Estimates for ideal, clean interfaces

[surrogate r²SCAN+rVV10] Pd₃Sn (110) (Pm3̄m)/praseodymium (0001) (P6₃/mmc) interface: ideal work of separation (W_sep) = 3.36 J m-2
[surrogate r²SCAN+rVV10] titanium disilicide (010) (Cmcm)/tungsten diboride (0001) (P6₃/mmc) interface: ideal work of separation (W_sep) = 5.29 J m-2
[surrogate r²SCAN+rVV10] Pm-3m MgPd(111) on R-3m Sb2Te3(0001) (remark: this method failed a lab check: work of separation): ideal work of separation (W_sep) = 1.55 J m-2
[surrogate r²SCAN+rVV10] Re(0001) on Ru-ended RuSi(111) (caesium chloride structure) (remark: this method has passed no lab check, and failed one on pairs that react): separation work = 4.22 J m-2
[surrogate r²SCAN+rVV10] Ca₂Pt₃O₈ (0001) (R3̄m)/chromium disilicide (101̄0) (P6₂22) interface: ideal work of separation (W_sep) = 2.45 J m-2
[surrogate r²SCAN+rVV10] lanthanum hexaboride (111) (Pm3̄m)/magnesium aluminate (111) (Fd3̄m) interface (remark: this method failed a lab check: work of separation): ideal work of separation (W_sep) = 1.85 J m-2
[surrogate r²SCAN+rVV10] I4/mmm Pa(110) on Im-3m Ta(100): ideal work of separation (W_sep) = 4.01 J m-2
[surrogate r²SCAN+rVV10] Y₃Ge₄ (001) (Cmcm)/tricalcium tungstate (101̄) (P2₁/c) interface (remark: this method failed a lab check: work of separation): ideal work of separation (W_sep) = 1.51 J m-2